Estimated by a model fitted to DFT

CaO(001) (rock salt structure) with a Sc(0001) overlayer by estimated r2SCAN+rVV10 (remark: this method failed a lab check: a work of adhesion's change between two substrates) → work of separation 1.1 J/m²
monoclinic La$_2$Si$_2$O$_7$(011) deposited on hexagonal MoS$_2$(0001) by estimated r2SCAN+rVV10 → work of separation 0.3 J/m²
Cmcm TaB(001) on Fm-3m BaS(100) by estimated r2SCAN+rVV10 (remark: this method failed a lab check: work of separation) → work of separation 1.7 J/m²
C2/c LuNbO4(010) on R3m Sb2TeSe2(0001) by estimated r2SCAN+rVV10 → work of separation 0.3 J/m²
orthorhombic InGaN$_2$(100) [wurtzite (11-20)] deposited on orthorhombic In$_4$Se$_3$(100) by estimated r2SCAN+rVV10 → work of separation 1.5 J/m²
I41/amd WB(001) on P-3m1 Ti2O(0001) by estimated r2SCAN+rVV10 → work of separation 5.5 J/m²
hexagonal ZrNi$_3$(10$\bar{1}$1) deposited on monoclinic Ni$_3$Sn$_4$(100) by estimated r2SCAN+rVV10 → work of separation 3.7 J/m²
orthorhombic LaInO$_3$(100) deposited on cubic Ag$_2$O(110) by estimated r2SCAN+rVV10 → work of separation 1.3 J/m²
I4/mmm Y2BiO2(103) on P-62m SrP(10-10) by estimated r2SCAN+rVV10 (remark: this method failed a lab check: work of separation) → work of separation 1 J/m²
tetragonal Ti$_5$Se$_4$(110) deposited on tetragonal Zr$_2$Ni(110) by estimated r2SCAN+rVV10 → work of separation 2.1 J/m²
hexagonal Mo$_2$GaC(10$\bar{1}$0) deposited on cubic Ir(110) by estimated r2SCAN+rVV10 → work of separation 3.5 J/m²
tetragonal Zr$_2$Si(001) deposited on fcc Cu(111) by estimated r2SCAN+rVV10 → work of separation 3.4 J/m²